Approximate values from a learned model for known or invented materials (not calculations).

We ran ML-r2SCAN meta-GGA on CuAsSe4 (P-1) and found that its r2SCAN-calculated gap in the absence of spin-orbit effects is 0.51 eV.
We ran ML-r2SCAN meta-GGA on monoclinic Se7H7NO6Zn (C2/c, No. 15) and found that its r2SCAN-calculated gap in the absence of spin-orbit effects is 2.68 eV.
We ran ML-r2SCAN meta-GGA on monoclinic magnesium tin ruthenium oxide MgSnRuO5 (C2/c, No. 15) and found that its r2SCAN-calculated gap in the absence of spin-orbit effects is 0.68 eV.
We ran ML-r2SCAN meta-GGA on monoclinic BrNClO2F (P2_1, No. 4) and found that its r2SCAN-calculated gap in the absence of spin-orbit effects is 2.18 eV.
When orthorhombic Sr2(SeO3)F2 (Pnma, No. 62) is calculated with ML-r2SCAN meta-GGA, the r2SCAN-calculated gap in the absence of spin-orbit effects is 5.33 eV.
When tetragonal cesium calcium ytterbium antimonide Cs2CaYbSb2 (P-4m2, No. 115) is calculated with ML-r2SCAN meta-GGA, the r2SCAN-calculated gap in the absence of spin-orbit effects is 0.36 eV.
We ran ML-r2SCAN meta-GGA on monoclinic cesium thallium beryllium bromide CsTlBeBr4 (P2_1/m, No. 11) and found that its r2SCAN-calculated gap in the absence of spin-orbit effects is 4.39 eV.
When monoclinic sodium chromium nitride Na3CrN3 (Cc, No. 9) is calculated with ML-r2SCAN meta-GGA, the r2SCAN-calculated gap in the absence of spin-orbit effects is 1.31 eV.
When ThNI (P4/nmm) is calculated with ML-r2SCAN meta-GGA, the r2SCAN-calculated gap in the absence of spin-orbit effects is 3.13 eV.
When orthorhombic rubidium potassium scandium chloride Rb2KScCl6 (Ima2, No. 46) is calculated with ML-r2SCAN meta-GGA, the r2SCAN-calculated gap in the absence of spin-orbit effects is 4.62 eV.
When orthorhombic strontium tin fluoride SrSnF4 (Amm2, No. 38) is calculated with ML-r2SCAN meta-GGA, the r2SCAN-calculated gap in the absence of spin-orbit effects is 3.66 eV.
We ran ML-r2SCAN meta-GGA on monoclinic C6H4S2Se7 (P2_1, No. 4) and found that its r2SCAN-calculated gap in the absence of spin-orbit effects is 1.49 eV.
When tetragonal silver tetrachloroaluminate (AgAlCl4) (I4_1/a, No. 88) is calculated with ML-r2SCAN meta-GGA, the r2SCAN-calculated gap in the absence of spin-orbit effects is 4.18 eV.
When SrZn2GaWO3F9 (P21/c) is calculated with ML-r2SCAN meta-GGA, the r2SCAN-calculated gap in the absence of spin-orbit effects is 3.88 eV.
When cubic calcium pyroarsenate (Ca2As2O7) (Fd-3m, No. 227) is calculated with ML-r2SCAN meta-GGA, the r2SCAN-calculated gap in the absence of spin-orbit effects is 0.40 eV.
When Au2(Cr2O5)(CrO3)2 (C2/c) is calculated with ML-r2SCAN meta-GGA, the r2SCAN-calculated gap in the absence of spin-orbit effects is 0.65 eV.
We ran ML-r2SCAN meta-GGA on cubic francium potassium bismuth fluoride Fr2KBiF6 (Fm-3m, No. 225) and found that its r2SCAN-calculated gap in the absence of spin-orbit effects is 5.40 eV.
We ran ML-r2SCAN meta-GGA on Ag5InAt8 (I-4) and found that its r2SCAN-calculated gap in the absence of spin-orbit effects is 1.11 eV.
We ran ML-r2SCAN meta-GGA on orthorhombic cesium silver hafnium sulfide CsAgHfS3 (Cmcm, No. 63) and found that its r2SCAN-calculated gap in the absence of spin-orbit effects is 1.42 eV.
We ran ML-r2SCAN meta-GGA on orthorhombic strontium cerium mercury sulfide Sr2CeHgS5 (Cmc2_1, No. 36) and found that its r2SCAN-calculated gap in the absence of spin-orbit effects is 0.97 eV.
When monoclinic Sr2AlSiP (P2_1/m, No. 11) is calculated with ML-r2SCAN meta-GGA, the r2SCAN-calculated gap in the absence of spin-orbit effects is 0.43 eV.
When triclinic silver zinc chloride Ag2ZnCl4 (P1, No. 1) is calculated with ML-r2SCAN meta-GGA, the r2SCAN-calculated gap in the absence of spin-orbit effects is 2.67 eV.
We ran ML-r2SCAN meta-GGA on rhombohedral cesium lithium magnesium antimonide Cs2Li2MgSb2 (R-3m, No. 166) and found that its r2SCAN-calculated gap in the absence of spin-orbit effects is 1.31 eV.
We ran ML-r2SCAN meta-GGA on tetragonal potassium sodium uranium oxide KNaUO4 (I4mm, No. 107) and found that its r2SCAN-calculated gap in the absence of spin-orbit effects is 2.23 eV.
When triclinic (NH4)2In2Nd2P4O16(OH)2 (P-1, No. 2) is calculated with ML-r2SCAN meta-GGA (remark: 4f levels left out), the r2SCAN-calculated gap in the absence of spin-orbit effects is 4.93 eV.
When orthorhombic LiCaBS3 (Pnma, No. 62) is calculated with ML-r2SCAN meta-GGA, the r2SCAN-calculated gap in the absence of spin-orbit effects is 2.75 eV.
When triclinic Ge10H20N6NiO8S2 (P-1, No. 2) is calculated with ML-r2SCAN meta-GGA, the r2SCAN-calculated gap in the absence of spin-orbit effects is 2.42 eV.
When rhombohedral Cs2Rb3Lu5Po10 (R-3m, No. 166) is calculated with ML-r2SCAN meta-GGA, the r2SCAN-calculated gap in the absence of spin-orbit effects is 1.26 eV.
When tetragonal KInCl2F2 (P4/mmm, No. 123) is calculated with ML-r2SCAN meta-GGA, the r2SCAN-calculated gap in the absence of spin-orbit effects is 4.07 eV.
When rhombohedral Sr3Se2Br2 (R-3m, No. 166) is calculated with ML-r2SCAN meta-GGA, the r2SCAN-calculated gap in the absence of spin-orbit effects is 3.42 eV.
We ran ML-r2SCAN meta-GGA on SrAgP (I41md) and found that its r2SCAN-calculated gap in the absence of spin-orbit effects is 0.35 eV.
We ran ML-r2SCAN meta-GGA on orthorhombic C13I11BrCuTa3 (Cmc2_1, No. 36) and found that its r2SCAN-calculated gap in the absence of spin-orbit effects is 0.88 eV.